Values estimated by a neural network (not simulated directly).

| Formula | Functional | Remark | Predicted band gap excluding tail states [eV] |
|---|---|---|---|
| amorphous Se64Si15Ge13Sb8 | ML-DFT-HSE06 | a learned potential made the glass | 2.47 |